ML estimates (not simulated directly).

Task: estimate the ML-r²SCAN+rVV10 with HSE06 band edges result for Ir(111) on NaTaO3(001) (orthorhombic perovskite structure).
Answer: Schottky barrier to the conduction band 0.77 eV